Compound, Symmetry, Theory, r.m.s. Fermi speed [×10⁵ m/s]
PtRh2Ti, No. 40, ML-r²SCAN, 4.56
AlNi3Te5Ti6, No. 6, ML-r²SCAN, 1.66
Ni4Cu3Al, I4/mmm, ML-r²SCAN, 4.43
In2LaMg6, No. 123, ML-r²SCAN, 7.40
Mg3Rh3Y, No. 65, ML-r²SCAN, 5.64
Ag9BaZn2, No. 141, ML-r²SCAN, 6.42
Al7Y3Zn2, No. 166, ML-r²SCAN, 5.18
GaLa2Pd, No. 123, ML-r²SCAN, 4.84
GaPt2Sr2, No. 71, ML-r²SCAN, 6.03
ZnGa5Pt6, P-6m2, ML-r²SCAN, 9.0
Ge4LaPd3, No. 6, ML-r²SCAN, 5.66
U4Re7Si6, Im-3m, ML-r²SCAN, 2.11
MnPTa, No. 189, ML-r²SCAN, 2.42
H3HfNi, No. 63, ML-r²SCAN, 5.21
In17Y2, No. 166, ML-r²SCAN, 6.85
B4Ir11Y3, No. 191, ML-r²SCAN, 2.59